Properties predicted by machine learning for known or invented materials (not first-principles results)

When Au2 La8 Rh9 (space group P-6m2) is calculated with ML-r²SCAN, the reflectance at 450 nm is 51 %.